Predictions of a model fitted to DFT for known or invented materials.

With ML-r2SCAN+rVV10, we obtain for Zr₆InCo₂As₄P in P4/mmm, tetragonal a ΔHf of -1.0 eV per atom.

With ML-r2SCAN with HSE06's shift, we obtain for amorphous Ta55Si27Y18 oxide (remark: a learned potential made the glass; this method failed a lab check) an estimated band gap energy by the Tauc method of 5.0 eV.

With ML-r2SCAN+U, we obtain for the (100) surface of CaFeP2O7 in P-1 an ionization potential (IP) of 5.8 eV.

With ML-r2SCAN, we obtain for Ni and Sb on each other's sites in Th₆NiSb₂ in P6̄2m, hexagonal (charge: 0) a formation energy of a close antisite pair of 1.6 eV.

With ML-r2SCAN, we obtain for Sc₄MnRh₅ in Imm2, orthorhombic an estimated band-gap energy of 0.0 eV.

Calculations on PdAg₄Au₅ in P1̄, triclinic with ML-r2SCAN yield an estimated band-gap energy of 0.0 eV.

With ML-r2SCAN, we obtain for Ca₃Ac₄O₉ in P6₃cm, hexagonal an orientation-averaged linear expansion coefficient α(300 K) of 10 ppm/°C.

With ML-r2SCAN, we obtain for a neutral iron vacancy (V_Fe) in LuFeSi in Pnma, orthorhombic (μ_Fe at the Fe-rich limit) a defect formation enthalpy ΔHf of 1.3 eV.

With an ML model of a dielectric-dependent hybrid with spin–orbit coupling, we obtain for the junction between BaₓPb₁₋ₓTiO₃ (x = 0.5) and CaZrO₃ (substrate: LaInO₃(001)) (remark: this method failed a lab check) a CBO (second layer − the first layer) of 2.2 eV.

Calculations on a film of Te (101̄0) on GaAs (100), coincidence cell 2 with ML-r2SCAN+rVV10 (remark: this method failed a lab check) yield a work per unit area to separate the interface into two free surfaces of 0.9 J/m^2.

Calculations on Ba₆Ga₆B₂WO₂₁ in Cmcm, orthorhombic with ML-r2SCAN+rVV10 yield an estimated band-gap energy of 3.5 eV.

Calculations on a film of In (110) on YN (100) with ML-r2SCAN+rVV10 (remark: this method failed a lab check) yield a work per unit area to separate the interface into two free surfaces of 1.0 J/m^2.

With ML-HSE06, we obtain for CsBiCuCl6 in Fdd2 an estimated band-gap energy of 2.6 eV.

Calculations on Ba₅PdHf₄O₁₄ in P4/m, tetragonal with ML-HSE06 yield an estimated band-gap energy of 3.5 eV.

Calculations on strontium tungsten oxide in I4₁/a, tetragonal with ML-r2SCAN+U yield a clamped-ion dielectric permittivity ε(∞) of 3.4.

Calculations on Pm-3m BaNbO3(100) on Fm-3m TaN(100) with ML-r2SCAN+rVV10 (remark: this method failed a lab check) yield a work per unit area to separate the interface into two free surfaces of 2.1 J/m^2.